Estimates, from a fitted model

For each compound: ML-estimated nanoindentation hardness [GPa]; ML-estimated thermal conductivity [W/mK]
Cu₂Sc₃ | 3.03 6.3
DySmAl1.94Cd | 3.45 15
AlCS₂ | 4.43 7.8
NbCo3 | 7.7 43
B₁.₀₇Si₀.₀₃Rh [P6₃/mmc, #194] | 15.8 34
Ti3Fe | 5.2 12
Tb₀.₈La₀.₂PbAu [F4̄3m, #216] | 3.02 1.3
P₂S₃ | 0.53 2.9
N₂Sr₃ [Ia3̄, #206] | 3.34 2.5
B₂Sr [P6/mmm, #191] | 12.5 37
Cu₃FS₄ | 2.10 3.1
AuCuIrNi | 2.93 43
C₃Ge | 40.9 310
PtSe₀.₈S₀.₂ | 3.27 6.4
S₃Tl₂ | 0.63 0.74
CeFeB4 | 19.4 17
HfRh3B | 8.0 5.0
Ga₁.₃Sc₀.₇O₃ | 14.5 8
InPt₂ [Pnma, #62] | 4.06 15
C₂CoTe | 8.0 15
LaNiIn2 | 3.31 14
C₅Nb₄Zr | 24.1 38
Al₃Yb₈ | 1.00 2.2
As₄PbTe₃ | 0.94 0.77